{"formula": "La0.56Al0.44O0.69N0.54 glass", "xc": "ML-r2SCAN+rVV10", "remark": "a learned potential made the glass", "dens. [g/cm³]": 5.25}
{"formula": "Te0.53Al0.47O1.09N0.45 glass", "xc": "ML-r2SCAN+rVV10", "remark": "a learned potential made the glass", "dens. [g/cm³]": 4.70}
{"formula": "P75Mg25 glass", "xc": "ML-r2SCAN", "remark": "a learned potential made the glass", "dens. [g/cm³]": 2.86}
{"formula": "glassy Co57Hf20Ga13Zr10 (at.%)", "xc": "ML-r2SCAN", "remark": "a learned potential made the glass", "dens. [g/cm³]": 10.16}